Rough figures, taken from calculations and perturbed at random

polar orthorhombic hafnium oxide (No. 29), Zr<sub>Hf</sub>–Ta<sub>Hf</sub> pair
functional: approximate HSE06
transition level above valence band (0/-1): 5.36 eV